Rough figures, taken from calculations and perturbed at random

monoclinic HfO2, Ta replacing a Hf atom paired with an Y_Hf substitution; approximate HSE06; E(0/-1) − E_VBM: 4.7 eV
diamond cubic Si (Fd-3m), Au at a Si site paired with a Fe atom at an interstitial site; approximate HSE06; 0/-1 ionization level above the VBM: 0.83 eV